Machine-learning estimates, not calculations

Calculations on a cubic Ge(100)/tetragonal Ca4Sb2O(001) stack with ML-predicted r2SCAN+rVV10 yield a work of separation of 0.88 J m⁻².

Calculations on a W(100) [Pm-3n]/trigonal HfTe2(0001) stack with ML-predicted r2SCAN+rVV10 yield a work of separation of 1.66 J m⁻².

With ML-predicted r2SCAN+rVV10, we obtain for a rhombohedral NdAlO3(11-20)/TiO2(101) [I41/amd] stack a work of separation of 1.27 J m⁻².

With ML-predicted r2SCAN+rVV10, we obtain for a hexagonal MnSb(10-11)/tetragonal Sn(110) stack a work of separation of 1.48 J m⁻².